Formula, Symmetry, Theory, Bulk modulus K [GPa]
La2MgO2, No. 63, ML-r2SCAN+rVV10, 66